Estimates, from a fitted model

For each compound: ML-estimated a-axis length [ångströms]; ML-estimated enthalpy of formation from the elements [eV per atom]; ML-estimated melting point [K]; ML-estimated bulk modulus [GPa]
HoRu6Ge6 [P6/mmm, hexagonal] = 6.171 -0.43 1791 186
Rb6GeS4 [P6_3mc, hexagonal] = 10.85 -1.2 982 19.2
Ba2Si7O16 [R-3, rhombohedral] = 7.50 -3.2 1652 120
Fe0.9Rh0.1 [Im-3m, cubic] = 7.17 -0.04 1683 155
ErNi3S4 [Pm-3n] = 6.132 -1.0 1491 111
LiScSnPt [F-43m, cubic] = 6.40 -1.0 1661 115
Ni0.99Co0.01Sb0.99As0.01S [P2_13, cubic] = 6.171 -0.38 1182 95
lutetium sesquiselenide (Lu2Se3) [R-3c, rhombohedral] = 7.25 -2.0 1960 59